Estimates, from a fitted model

Columns: ML-estimated band-gap energy [electron-volts]; ML-estimated shear modulus [GPa]; ML-estimated formation enthalpy [eV/atom]
Ni4 O18 P2 S2 Sr3 is 4.15 40.4 -2.24
BiCuOS0.3Se0.7 is 0.86 34.8 -0.74
In2.4Bi1.6S6 is 1.43 21.3 -0.56
Zn0.83Hg0.17Te is 1.45 21.6 -0.51
CsCa0.99Tm0.01I3 is 5.11 6.8 -1.87
K0.95Rb0.05Cl is 8.32 9.1 -2.27
Ga3 Ho3 O12 Y2 is 4.80 71 -3.33
Cr1 Na1 O7 V2 is 1.98 38.3 -2.39